Estimates only: a machine-learned model predicted what each named method would give, and no value below is a calculation or measurement. Some random noise has been added.

Going by ML-predicted r2SCAN, the relaxed separation energy per unit area for the interface between In(101) and tungsten carbide-type TaN(10-10) containing 10.7 atoms/nm² of H (remark: not checked against measurements) should be 0.15 J/m2.
We consider a single Mg atom replacing Ca directly beside the V_Ca defect in fluorite CaF2, for which the ML-predicted HSE06 neutral-pair binding energy is about 0.3 eV.
Result for the CaSi/Si(110) heterointerface hosting an interstitial F atom (remark: an idealized interface), ML-predicted r2SCAN level, interfacial segregation energy: about -3.0 eV.
Question: For polar orthorhombic hafnia-type ZrO2(210) covered first with a sheet density of 1.4e15 B atoms per cm² and then with Sn(100) (remark: this method failed a lab check: a work of adhesion's change between two substrates), what is the relaxed interfacial work of separation in ML-predicted r2SCAN+rVV10? Answer: 1.0 J/m².
Within ML-predicted HSE06, the complex binding energy (sum of the two neutral formation energies minus that of the neutral pair) for Si3N4 (P63/m) with Se occupying one N site sitting right next to an extra Hf atom between lattice sites comes to -0.23 eV.
According to ML-predicted r2SCAN, the best-site segregation energy for substitutional Ge on the Si site at the interface that Si(001) forms with amorphous Ta0.6Si0.4O2.3 (remark: an idealized interface; a learned potential made the glass) equals -0.1 eV.
In the case of O on the Ge sublattice adjacent to an extra Ta atom between lattice sites in Ge (Fd-3m), the pair stabilization energy (energy saved by combining two neutral defects into a neutral complex) from ML-predicted HSE06 is 3.0 eV.
With ML-predicted HSE06, the pair binding energy (energy of the isolated neutral defects minus that of the neutral pair) for the Cu interstitial and Cu at an interstitial site on neighbouring sites in SiO2 (P3221) is 0.63 eV.
Based on ML-predicted r2SCAN+rVV10, the relaxed adhesion energy (work per area to split the interface, minimized over which surface keeps the impurity) for a layer of CuPd(110) on a substrate of HfO2(101) (tetragonal zirconia structure) with B at 1/4 monolayer coverage sandwiched between them (remark: this method failed a lab check: a work of adhesion's change between two substrates) is estimated at 1.3 J/m².
Checked the ML-predicted HSE06 neutral-pair binding energy (positive when the pair is more stable than its separate neutral parts) for the Bi_O substitutional defect paired with As at a site normally held by O at nearest-neighbour distance in monoclinic HfO2 and got about 0.9 eV.
The binding energy (neutral pair relative to its separate neutral parts, positive if bound) that ML-predicted HSE06 assigns to Al at a site normally held by Ti with one Ru atom in place of a host Ti atom as its nearest neighbour in rutile TiO2 is 1.11 eV.
